A fitted model's guesses for possibly hypothetical materials.

| formula | symmetry | case | theory | remark | result |
|---|---|---|---|---|---|
| TiNbRh2 | P-4m2 | - | ML-DFT-r2SCAN | without LO-TO splitting | maximum zone-center phonon frequency (no LO-TO splitting) 250 1/cm |
| hexagonal Zr | #194 | gallium dissolved at low concentration | ML-DFT-r2SCAN | - | impurity solution energy relative to its pure element -0.88 eV |
| tetragonal Ge2 Ni2 Pt1 | #139 | (103) slab | ML-RPBE | - | O adsorption energy (RPBE) 0.73 eV |
| amorphous Se65Te16Ga13Sb6 | - | - | an ML model of a learned potential | - | mass density 4.79 g/cm^3 |
| monoclinic Ge1 Sc2 Te4 | #12 | bromine on the tellurium site (BrTe) | an ML model of the study of a defect (r²SCAN+rVV10, against HSE06's band edges) | further charges may be stable | formation energy of the defect with the Fermi level at mid-gap, under growth conditions that favour it 0.55 eV |
| strontium hafnate–YLuO3 heterointerface, (001) orientation, at the in-plane lattice constant of SrTiO3 | - | - | an ML model of a dielectric-dependent hybrid with spin–orbit coupling | this method failed a lab check | valence-band edge of SrHfO3 above that of YLuO3 -0.94 eV |
| In0.5625Ga0.4375Sb0.8125P0.1875–zinc sulfide heterointerface, (110) orientation, at the in-plane lattice constant of GaAs0.34P0.66 | - | - | ML-HSE06 with spin–orbit coupling | this method failed a lab check | conduction-band edge of ZnS above that of In0.5625Ga0.4375Sb0.8125P0.1875 0.76 eV |
| interface between palladium(001) and lithium oxide (110) (antifluorite type) | - | - | ML-r²SCAN+rVV10 with HSE06 band edges | - | Schottky barrier Φ_n 4.05 eV |
| interface between yttrium(0001) and strontium hafnate (001) (orthorhombic perovskite type) | - | - | ML-r²SCAN+rVV10 | this method failed a lab check | work of separation 1.87 J m⁻² |
| SiAs2Se7S | Cm | As on Se's site, in the growth that favours it most | ML-r²SCAN+rVV10 with HSE06 band edges | further charges may be stable | energy of defect formation with the Fermi level at the gap centre 1.00 eV |
| Rh(001) on TiAl-ended Ti3AlC(001) (antiperovskite structure) | - | - | ML-r²SCAN+rVV10 | this method failed a lab check | work of separation 5.26 J m⁻² |
| AgGa3As2Se2 | P-4m2 | C on As's site | ML-DD-RSH-CAM | further charges may be stable | ε(0/-) − E_v 0.04 eV |
| YTi2Co9 | R-3m | - | ML-DFT-r2SCAN | - | shear modulus G 49 GPa |
| cubic lead selenide (111)/trigonal hafnium disulfide (0001) heterojunction | - | - | ML-r²SCAN+rVV10 with HSE06 band edges | - | valence-band edge of PbSe above that of HfS2 1.69 eV |
| triclinic Br1 Cs2 H12 Na16 O17 Tl1 | #2 | - | ML-DFT-HSE06 | - | predicted bandgap energy 3.62 eV |
| amorphous S29Te28Sr25Se18 | - | - | ML-r²SCAN+rVV10 | a learned potential made the glass | Young's modulus E 25.9 GPa |
| Pt2ScInTe5 | P3m1 | - | ML-r²SCAN+rVV10 | - | bulk modulus B 41.8 GPa |
| CuGaF6 | R-3 | - | ML-DFT-HSE06 | - | predicted bandgap energy 3.95 eV |
| cubic Ca2 Mn3 N1 | #213 | - | ML-DFT-r2SCAN | - | heat of formation -0.35 eV/atom |
| FeIrSb6 | C2/m | (11-1) surface | ML-RPBE | - | E_ads of OH (RPBE) 0.05 eV |
| hexagonal tungsten diboride (10-12) on a trigonal BaMg2P2(0001) substrate, coincidence cell 3 | - | - | ML-r²SCAN+rVV10 with HSE06 band edges | this method failed a lab check | Schottky barrier Φ_n 0.41 eV |
| rhombohedral Mn1 Na8 O6 | #148 | - | ML-DFT-r2SCAN | - | bulk modulus B 63 GPa |
| CNAS (Ca3Al3NbSi2O14) | - | interstitial cobalt atom (Co_{i}), defect formation energy minimized over growth conditions | ML-r²SCAN with HSE06 band edges | further charges may be stable | energy of defect formation with the Fermi level at the gap centre 1.57 eV |
| Ba5In2Sn5 | C2/m | (010) surface | ML-DFT-r2SCAN | - | ΔE_OH* (r2SCAN) -1.66 eV |